Neural-network predictions:

According to ML-LDA, AlTa4B5 [Cmcm] has a modulus of rigidity of 203 GPa. At the ML-r²SCAN level, Zr12Mg2La3As3N4O3 [Cmm2] shows a bulk modulus B_0 of 132 GPa. At the ML-r²SCAN+rVV10 level, Si4B30As4P [P-1] shows a modulus of rigidity of 144 GPa. At the ML-r²SCAN level, Lu3Zn on an a-HfO2 substrate (remark: a learned potential made the glass) shows an unrelaxed W_ad of 4.0 J m-2. At the ML-r²SCAN level, InAs(001) with a Ti2Cu3 overlayer shows an interface energy per unit area of -0.2 J m-2. At the ML-r²SCAN+rVV10 level, Zn8Ag [C2/m] shows a modulus of rigidity of 38 GPa. At the ML-r²SCAN+rVV10 level, a (100) slab of LaCa2Rb4Ge2Cl15 [I-4] shows a surface energy σ of 0.3 J m-2. According to an ML model of a learned potential, amorphous As19Se69Te12 has a density of 4.4 g/cm³. At the ML-r²SCAN level, Bi2SrS4 [Cmcm] shows an electronic contribution to the dielectric constant from r2SCAN of 10. At the ML-r²SCAN with hybrid band edges level, amorphous Be0.5Hf0.5O0.91N0.39 on 4H-SiC (remark: a learned potential made the glass; this method failed a lab check) shows a CBM of Be0.5Hf0.5O0.91N0.39 relative to 4H-SiC of 0.5 eV. At the ML-r²SCAN+rVV10 level, Pd2LaBa [Pmmn] shows a formation energy of -0.7 eV per atom. According to an ML model of the study of a defect (r²SCAN+rVV10, against HSE06's band edges), a Cl interstitial in Na2SiTe3 [Cm] (remark: further charges may be stable) has a formation energy of the defect with the Fermi level at mid-gap, under growth conditions that favour it of 1.3 eV. According to an ML model of a dielectric-dependent hybrid with spin–orbit coupling, the NaTa0.25Nb0.75O3/SrTi0.75Ge0.25O3 heterojunction on La0.5Y0.5ScO3(001) (remark: this method failed a lab check) has a VBM of NaTa0.25Nb0.75O3 relative to SrTi0.75Ge0.25O3 of -0.1 eV. According to ML-r²SCAN+rVV10, RhCu2Co3Ba6 [P21] has a predicted E_g of 0.0 eV. According to ML-r²SCAN and r²SCAN+rVV10, GaCuP2O6 [R3] has a total (electronic + ionic) dielectric constant of 8. At the ML-HSE level, Pd2Nb2TaO2F14 [C2/m] shows an electronic contribution to the dielectric constant of 2.7.